Machine-learning estimates, not calculations

ML-r2SCAN+rVV10 run on interface between Ce(111) and fluorite-structured PbF₂(111) (remark: this method failed a lab check: a work of adhesion's change between two substrates) finished: W_sep = 1.7 J/m2
ML-r2SCAN+rVV10 run on Pd₃S(001) on a NbB₂(10-11) substrate finished: W_sep = 2.96 J/m2
ML-r2SCAN+rVV10 run on NdCd(111) on a Rh(100) substrate finished: W_sep = 4.08 J/m2
ML-r2SCAN+rVV10 run on Pm-3m CuAu3(110) on P4/mmm NbIr(110) finished: W_sep = 3.49 J/m2
ML-r2SCAN+rVV10 run on YPd₃(111) on an Ir(111) substrate finished: W_sep = 3.84 J/m2
ML-r2SCAN+rVV10 run on Fm-3m Cu(111) on Pm-3n Nb3Pt(110) finished: W_sep = 3.63 J/m2
ML-r2SCAN+rVV10 run on Cmcm HfSi2(010) on Cmc21 MoP2(010) finished: W_sep = 2.72 J/m2
ML-r2SCAN+rVV10 run on interface between Al(001) and C(001) (diamond type) (remark: this method failed its lab check) finished: W_sep = 2.72 J/m2
ML-r2SCAN+rVV10 run on R-3m Sb(01-15) on Pmmn Cu3Al(100) finished: W_sep = 1.37 J/m2
ML-r2SCAN+rVV10 run on Ta₅N₆(10-10) on a GeAsSe(001) substrate (remark: this method failed a lab check: work of separation) finished: W_sep = 1.63 J/m2
ML-r2SCAN+rVV10 run on Fd-3m YPt2(110) on I-42d CuGaS2(110) (remark: this method failed a lab check: work of separation) finished: W_sep = 1.84 J/m2
ML-r2SCAN+rVV10 run on Au(100) on a ZnRh₂O₄(110) substrate (remark: this method failed a lab check: work of separation) finished: W_sep = 1.93 J/m2
ML-r2SCAN+rVV10 run on Pm-3m YPt3(100) on I4/mmm Bi2O2Se(103) (remark: this method failed a lab check: work of separation) finished: W_sep = 2 J/m2
ML-r2SCAN+rVV10 run on interface between Li(110) and C49-structured HfSi₂(111) (remark: this method has passed no lab check, and failed one on pairs that react) finished: W_sep = 2.06 J/m2
ML-r2SCAN+rVV10 run on TaN(10-11) (P-6m2) on a Pt(100) substrate finished: W_sep = 5.66 J/m2
ML-r2SCAN+rVV10 run on Pm-3m Cu3Au(100) on I4/mmm TiH2(101) finished: W_sep = 2.57 J/m2